Values estimated by a neural network for possibly hypothetical materials:

When 66Na2O-34Sc2O3 glass (mol%) is calculated with ML-r2SCAN+rVV10 (remark: a learned potential made the glass), the average bond length d_avg is 2.331 Å.

When amorphous Fe69B26Ga5 is calculated with ML-DFT (r2SCAN) (remark: a learned potential made the glass), the average bond length d_avg is 2.442 Å.

When Co63B27Al5Sr5 glass is calculated with ML-DFT (r2SCAN) (remark: a learned potential made the glass), the average bond length d_avg is 2.449 Å.

When Mg0.5La0.5O0.512N0.492 glass is calculated with ML-r2SCAN+rVV10 (remark: a learned potential made the glass), the average bond length d_avg is 2.335 Å.